Ba3Ge2S2 in P2/c, (10-2) surface
functional: ML-r2SCAN
IP: 2.78 eV

CrAlSe3 in Cmc2_1, (010) surface
functional: ML-r2SCAN+rVV10
IP: 5.95 eV

Al4Sb2Te3 in Imm2, (110) surface
functional: ML-r2SCAN+rVV10
IP: 5.38 eV

Re4Zn3Si5O6P10 in R3m, (0001) surface
functional: ML-PBEsol
IP: 5.22 eV

Zr3Ca5F22 in P2_12_12, (102) surface
functional: ML-r2SCAN
IP: 8.60 eV

LiB3C3N2 in Pnma, (101) surface
functional: ML-r2SCAN
IP: 4.21 eV

Ta2CdO6 in P2_1/c, (110) surface
functional: ML-r2SCAN+U+rVV10
IP: 7.25 eV

BeAg2SiSe4 in Pc, (010) surface
functional: ML-r2SCAN+rVV10
IP: 5.94 eV

Li8Mn2Pa2O11 in P1, (-111) surface
functional: ML-r2SCAN+U+rVV10
IP: 3.72 eV

SnHfY2S6 in P2_1, (10-2) surface
functional: ML-r2SCAN+rVV10
IP: 5.52 eV

Tl3ScS3 in P21/m, (10-1) surface
functional: ML-r2SCAN+rVV10
IP: 4.54 eV

HfPtO4 in Cmmm, (110) surface
functional: ML-r2SCAN
IP: 6.67 eV

Ti2NiO5 in Cmcm, (110) surface
functional: ML-r2SCAN+U
IP: 6.51 eV

SnInSrH in P3m1, (10-12) surface
functional: ML-r2SCAN+rVV10
IP: 4.04 eV

CsSbSe2 in Fd-3m, (100) surface
functional: ML-r2SCAN
IP: 4.13 eV

CdDy4S7 in C2/m, (31-1) surface
functional: ML-r2SCAN+rVV10
remark: 4f levels left out
IP: 5.55 eV

Ba2AsI in Cmcm, (010) surface
functional: ML-r2SCAN+rVV10
IP: 3.59 eV

GeSeS in P2_1/c, (011) surface
functional: ML-r2SCAN+rVV10
IP: 6.17 eV

Pt3Cd2O8 in R-3m, (02-21) surface
functional: ML-r2SCAN+rVV10
IP: 5.65 eV

GaNaSi3As2 in I-4m2, (116) surface
functional: ML-r2SCAN
IP: 4.48 eV

Ni4Li2O5 in P-3m1, (10-13) surface
functional: ML-r2SCAN
IP: 4.28 eV

Cd21Se22Te in P-1, (100) surface
functional: ML-r2SCAN
IP: 5.57 eV

NbScO4 in C2/m, (20-1) surface
functional: ML-r2SCAN
IP: 6.89 eV

AlGeTe3 in R-3, (0001) surface
functional: ML-r2SCAN+rVV10
IP: 5.62 eV